# Estimates from a network trained on simulations for materials that may not exist (not calculations)

When lanthanum gold ruthenium oxide (LaAuRuO4) [P2/c] is calculated with ML-r2SCAN, the zero point energy is 56.9 meV/atom. When As3BaGeMo2Ni2 [Fdd2] is calculated with ML-r2SCAN, the interband ε2 (0.75 eV) is 22.4. When FIPb [P4/nmm] is calculated with ML-DD-r2SCANH with spin-orbit coupling, the excess of the least direct gap over the band gap by DD-r2SCANH is 0.016 eV. When Mn2O4Si [Fd-3m] is calculated with ML-r2SCAN+U, the elastic constant (C12) is 129 GPa. We ran ML-LDA on intermetallic GaInSr2 [I-42d] and found that its volume is 30.5 Å³ per atom. We ran ML-r2SCAN on intermetallic BaLa2 [I41/amd] and found that its permittivity at 633 nm (ε2) is 16.7. When CdLa2Rb2Te6Zn [P21/c] is calculated with ML-r2SCAN and r2SCAN+rVV10, the ionic permittivity is 6.0. When RbC2B7O6 [P-1] is calculated with ML-r2SCAN, the electron density of states mass is 1.53 m_e. When aluminum rhodium selenide (Al2RhSe5) [Pm] is calculated with ML-r2SCAN+rVV10, the states at Fermi level is 0.255 per eV per atom. We ran ML-r2SCAN on Yb4Ir7Sb6 [Im-3m] and found that its cohesive energy with spin-orbit coupling is 4.76 eV/atom. When BaMnNa2O8V2 [P-3] is calculated with ML-r2SCAN+U, the hole density of states mass is 10.9 m_e. When potassium tantalum vanadium oxide (KTaV2O8) [Pnma] is calculated with ML-r2SCAN shifted to the HSE06 gap, the efficiency of an ideal solar cell 0.5 μm thick by direct absorption is 0.0 %. We ran ML-r2SCAN+rVV10 on Ga4GeSb2Te [I-4] and found that its estimated gap slope with log volume is -6.77 eV. We ran ML-r2SCAN on intermetallic Yb3NiAg [P21/m] and found that its mean sound speed is 1.57 km/s. When Au5Cd8Mg10MoZr2 [F-43m] is calculated with ML-r2SCAN, the colour CIELAB (L*) is 84.5. When intermetallic Fe2Ni5Pd4 [C2/c] is calculated with ML-r2SCAN, the spin polarisation at Fermi level is -67 %. When melt-quenched amorphous Ge0.45In0.32W0.13Si0.1O1.97 is calculated with ML-r2SCAN with HSE06's shift (remark: a learned potential made the glass; this method failed a lab check), the refractive index at 633 nm is 1.834. When aluminum niobium oxide (AlNbO4) [P2/c] (calculated at 300 K) is calculated with ML-r2SCAN+U, the frequency below which heat is carried (50%) is 99 cm-1. When ZnCo2Ga5 [I4/mmm] is calculated with ML-r2SCAN, the spin polarisation at Fermi level is -3 %. We ran ML-r2SCAN+U on sodium cobalt tin oxide (Na3Co3SnO8) [R-3m] and found that its hole density of states mass is 10.9 m_e. We ran ML-r2SCAN on Al3Cd3InS12Sc2 [P-1] and found that its electron mass (along c) is 1.62 m_e. When O4SSr [Cmcm] is calculated with ML-r2SCAN shifted to the HSE06 gap, the onset of direct absorption at 10 per μm is 9.23 eV. When cerium nickel antimonide (CeNiSb2) [P4/nmm] is calculated with ML-r2SCAN, the absorption of a small sphere in water (400 to 700 nm) is 18.4 μm²/μm³. When intermetallic Y3VPt2Rh2 [P4/mmm] is calculated with ML-r2SCAN, the transverse sound speed is 2.13 km/s. We ran ML-r2SCAN on Co5Ni3Sn14Ir7 [C2221] and found that its reflectance (550 nm) is 48.1 %. We ran ML-r2SCAN+rVV10 on intermetallic Fe2PdBi [P-3m1] and found that its lowest plasma frequency is 3.86 eV. When R-3m HgIn(10-14) on Cmcm CaAg(001) is calculated with ML-r2SCAN+rVV10, the shortest distance across is 2.84 Å. We ran ML-r2SCAN on strontium nickel titanium oxide (Sr2NiTiO6) [P21/c] and found that its electron density of states mass is 2.16 m_e. We ran ML-r2SCAN on Sc4Ag3Al [P6/mmm] and found that its rms Fermi velocity is 3.28 ×10⁵ m/s. We ran ML-r2SCAN on intermetallic Rh4Cu [Immm] and found that its unscreened plasma energy of free electrons is 6.03 eV. When cobalt oxide (Co14O15) [P-1] (calculated at 300 K) is calculated with ML-r2SCAN+U, the isochoric heat capacity is 3.38 MJ/(m³ K). We ran ML-r2SCAN on O5SeW [P21/c] and found that its total infrared intensity is 9802 km/mol.